Estimated by a model fitted to DFT

ML-predicted r²SCAN predicts that vacancy-mediated vanadium diffusion on the silicon sublattice in 3C-silicon carbide [F-43m] (charge state +2) has a migration barrier of 5.94 eV.